formula & symmetry & case & method & remark & result \\
\hline
InGaO$_3$ & R-3c & oxygen self-interstitial & ML-HSE06 & further charges may be stable & (+1/0) level relative to the valence band maximum 1.07 eV \\
LaBi$_3$S$_6$ & P2$_1$/m & - & ML-r2SCAN+rVV10 & - & effective mass of holes 1.40 m_e \\
interface of InAs with In$_{0.4375}$Al$_{0.5625}$As$_{0.25}$Sb$_{0.75}$ grown on InAs(110) & - & - & ML-HSE06 + spin-orbit coupling & this method failed a lab check & conduction-band offset (In$_{0.4375}$Al$_{0.5625}$As$_{0.25}$Sb$_{0.75}$ minus InAs) 1.18 eV \\
Si0.9375Ge0.0625/Ge0.875Sn0.125 on AlAs0.875P0.125(001) & - & - & ML-HSE06 + spin-orbit coupling & this method failed a lab check & valence-band offset (Si$_{0.9375}$Ge$_{0.0625}$ minus Ge$_{0.875}$Sn$_{0.125}$) -0.89 eV \\
HfZrTaNi & F-43m & - & ML-r2SCAN & - & intraband plasma frequency 4.05 eV \\
V$_4$Co$_5$Sb$_5$ & I-4 & vanadium-site vacancy & ML-HSE06 & further charges may be stable & (0/-1) level relative to the valence band maximum 0.70 eV \\
Ca$_2$MnP$_2$ & Cmc2$_1$ & - & ML-r2SCAN and PBEsol+U & - & electronic part of the relative permittivity (ε$_{el}$) 9.0 \\
C$_{17}$H$_{13}$F$_4$NOCl & P-1 & - & ML-r2SCAN+rVV10 & - & electron effective mass m* 6.8 m_e \\
SrLaFeSnO$_6$ & Pc & - & ML-r2SCAN+U & without LO-TO splitting & highest phonon wavenumber at q = 0 (without LO–TO splitting) 701 1/cm \\
Cs4CdN2 & R-3m & - & ML-QSGW & - & estimated band gap 2.22 eV \\
non-crystalline Si$_{0.71}$Sc$_{0.29}$O$_{1.64}$N$_{0.14}$ & - & - & ML-r2SCAN & a learned potential made the glass & ΔE$_f$ -2.94 eV atom⁻¹ \\
GaVO$_4$ & Pnc2 & - & ML-r2SCAN & without LO-TO splitting & highest phonon wavenumber at q = 0 (without LO–TO splitting) 877 1/cm \\
non-crystalline Al$_{44}$Si$_{20}$N$_{36}$ (at.%, ρ = 2.755 g/cm³) & - & - & ML-r2SCAN+rVV10 & a learned potential made the glass & energy of formation -1.07 eV atom⁻¹ \\
amorphous Sr42Si21Sc20Al17 oxide & - & - & an ML model of a learned potential & - & volumetric mass density 3.70 g/cc \\
non-crystalline Si$_6$Sb$_{24}$Te$_{26}$Se$_{44}$ (at.%) & - & - & ML-r2SCAN+D3 & a learned potential made the glass & ΔE$_f$ -0.13 eV atom⁻¹ \\
amorphous Fe71P16Mo10C3 & - & - & ML-r2SCAN & a learned potential made the glass & energy of formation -0.01 eV atom⁻¹ \\
ZrMoO$_4$ & Cmmm & neutral oxygen-site vacancy, O-rich & ML-r2SCAN & - & energy of formation 5.50 eV \\
K$_2$SrCd$_2$Se$_4$ & C2/m & niobium on the strontium site, in the growth limit that most favours this defect & ML-r2SCAN+rVV10 with HSE06 band edges & further charges may be stable & E$_{form}$ (E$_F$ at midgap) 1.00 eV \\
interface of Ge$_{0.6875}$Si$_{0.3125}$ with Ge$_{0.03125}$Si$_{0.96875}$ grown on Si$_{0.59}$Ge$_{0.41}$(001) & - & - & ML-HSE06 + spin-orbit coupling & this method failed a lab check & conduction-band offset (Si$_{0.96875}$Ge$_{0.03125}$ minus Si$_{0.3125}$Ge$_{0.6875}$) -0.49 eV \\
C$_{14}$H$_{24}$CuN$_2$O$_{10}$V$_4$ & P-1 & - & ML-r2SCAN+rVV10 & - & compression modulus 20.8 GPa \\
BaIrO$_4$ & Pm & lanthanum on the barium site & ML-HSE06 & further charges may be stable & (+1/0) level relative to the valence band maximum 1.41 eV \\
cubic Pt(111) deposited on tetragonal Cu$_2$S(101) & - & - & ML-r2SCAN+rVV10 with HSE06 band edges & this method failed a lab check & φ$_{Bn}$ 0.73 eV \\
Ba$_8$Pb$_2$Sn$_3$Rh$_3$O$_{24}$(210) slab & Pm-3m & - & ML-r2SCAN & - & surface energy γ 1.14 J m-2 \\
ZrAs$_2$O$_5$ & C2/c & carbon on the arsenic site & an ML model of the study of a defect (r2SCAN, against HSE06's band edges) & further charges may be stable & E$_{form}$ (mid-gap Fermi level, growth conditions favoring the defect) 2.48 eV \\
BiPSe3 & R3m & - & ML-r2SCAN+rVV10 & - & formation enthalpy -0.13 eV atom⁻¹ \\
half-Heusler HfRhBi & - & - & ML-r2SCAN & - & estimated band gap 0.65 eV \\
Na$_3$CrI$_6$ & P-31c & - & ML-r2SCAN+U and HSE06 & - & ε$_s$ 6.6 \\
Ba$_4$FeRe$_2$O$_{12}$ & P2$_1$ & - & ML-HSE06 & - & estimated band gap 1.42 eV \\
CaSi(BO3)2 & R-3 & P on Si's site & ML-r2SCAN with HSE06 band edges & further charges may be stable & (0/-1) level relative to the valence band maximum 5.62 eV \\
a-W$_{63}$Ni$_{37}$ (at.%) & - & - & ML-r2SCAN & a learned potential made the glass & energy of formation 0.27 eV atom⁻¹ \\
La3CuGeS7 & P63 & Fe on Cu's site & ML-HSE06 & further charges may be stable & (+1/0) level relative to the valence band maximum 1.89 eV \\
CaLa$_2$O$_4$ & R-3m & - & ML-HSE06 & - & estimated band gap 4.92 eV \\